Values estimated by a neural network

* a-ZnSiZrOx (Zn:Si:Zr = 63:30:7): ML-r2SCAN with HSE06's shift (remark: a learned potential made the glass; this method failed a lab check) estimated Tauc band gap 3.8 eV
* a-SiBHfOx (Si:B:Hf = 55:35:10): ML-r2SCAN with HSE06's shift (remark: a learned potential made the glass; this method failed a lab check) estimated Tauc band gap 6.7 eV